compound; symmetry; theory; result
Al5SnTi6; Cmmm; ML-r2SCAN meta-GGA; abs. cross section per particle volume (small sphere in water, 400–700 nm) 16 μm²/μm³
In4Ru5Mo; P4/mmm; ML-r2SCAN meta-GGA; solar energy absorption of an opaque layer 43 %